compound	theory	remark	zero-frequency dielectric constant
amorphous gallium-germanium-tellurium-selenium (21 at.% Ga, 15 at.% Ge, 18 at.% Te and 46 at.% Se)	ML-r2SCAN	a learned potential made the glass	14
a-Si₂₀.₆Al₁₂.₈B₅.₄O₄₅.₈N₁₅.₃	ML-r2SCAN	a learned potential made the glass	6.1
a-(Zr₀.₆₆Ti₀.₂₄Te₀.₁)O₂	ML-r2SCAN	a learned potential made the glass	24
amorphous Ag64Si22Ga8Mg6 oxide	ML-r2SCAN	a learned potential made the glass	13
amorphous Ta55Ba19Ge16Ti10 oxide	ML-r2SCAN	a learned potential made the glass	16
amorphous Hf56Nb34Ta10 oxide	ML-r2SCAN	a learned potential made the glass	20
amorphous Sn65Au33In2 oxide	ML-r2SCAN	a learned potential made the glass	15
a-Si-Al-B-O (cation ratio Si:Al:B = 58:37:5)	ML-r2SCAN	a learned potential made the glass	4.9
indium-germanium metallic glass (85 at.% In and 15 at.% Ge)	ML-r2SCAN	a learned potential made the glass	25
amorphous Sn93Fe7 oxide	ML-r2SCAN	a learned potential made the glass	15
amorphous Ni69Ge31 oxide	ML-r2SCAN	a learned potential made the glass	11
amorphous Si-doped Y₂O₃ (23 cation % Si)	ML-r2SCAN	a learned potential made the glass	15
amorphous Ni58Ti31Y11 oxide	ML-r2SCAN	a learned potential made the glass	19
amorphous Si54Ti46 oxide	ML-r2SCAN	a learned potential made the glass	9
a-Ta-Si-Ba-O (cation ratio Ta:Si:Ba = 54:31:15)	ML-r2SCAN	a learned potential made the glass	12
a-Zr-Mg-O (cation ratio Zr:Mg = 75:25)	ML-r2SCAN	a learned potential made the glass	22